{"formula": "tetragonal Ag₂GeTe₄Zn", "sg": "I4̄", "xc": "ML-r2SCAN+rVV10 and r2SCAN", "maximum TSM electromechanical coupling k² [%]": 0}
{"formula": "Sc3Cu3Bi4", "sg": "I-43d", "xc": "ML-r2SCAN", "maximum TSM electromechanical coupling k² [%]": 6}